A fitted model's guesses for materials that may not exist (not first-principles results):

Calculations on Mo5Si3 on a SiGe(001) substrate with ML-r2SCAN with HSE06 band edges (remark: this method failed a lab check) yield an electron barrier of 0.7 eV.
Calculations on a-Co–Fe–B (58 at.% Co, 9 at.% Fe and 33 at.% B) with ML-DFT (r2SCAN) (remark: a learned potential made the glass) yield a formation energy of 0.0 eV/atom.
With ML-DFT (r2SCAN), we obtain for TaPtCu [Cm, no. 8] a resistivity at 300 K of 21 μΩ cm.
Calculations on Mg14ZnPtO16 [Pmmm, no. 47] with ML-r2SCAN+U yield a mean electron mass of 1.2 electron masses.
Calculations on KErTe2(10-14)/Sr3GeO(100) with ML-r2SCAN+rVV10 with HSE06 band edges (remark: 4f levels left out) yield a valence offset (film less substrate) of -1.8 eV.
With ML-r2SCAN with HSE06 band edges, we obtain for P vacancy in Cs5SnP3 [Pnma] (remark: further charges may be stable) a transition level above valence band (0/-1) of 1.4 eV.
With ML-r2SCAN+rVV10 with HSE06 band edges, we obtain for the Ni(001)/TiO2-terminated SrTiO3(001) (cubic perovskite structure) interface an electron barrier of 0.4 eV.
With ML-r2SCAN+rVV10, we obtain for the Pb(001)/B-terminated W2B(001) (CuAl2 structure) interface (remark: this method failed a lab check) a work of separation of 1.4 J/m².
Calculations on VRh [P4/mmm, no. 123] with ML-DFT (r2SCAN) yield a plasma frequency of 5.9 eV.
Calculations on amorphous Pt94Y6 oxynitride with 13% N with ML-r2SCAN+rVV10 (remark: a learned potential made the glass) yield a density of 8.7 g/cm³.
With ML-r2SCAN+D3, we obtain for melt-quenched amorphous Ga–Ge–Sb–Te (15 at.% Ga, 34 at.% Ge, 38 at.% Sb and 13 at.% Te) (remark: a learned potential made the glass) a predicted gap without tail states of 1.1 eV.
With ML-DFT (r2SCAN), we obtain for an amorphous SiO2/HfO2 gate stack with 75% Li–25% Ti oxide dipole layer (remark: a learned potential made the glass; this method failed a lab check; the HfO2 is largely crystalline) a threshold shift of -0.78 V.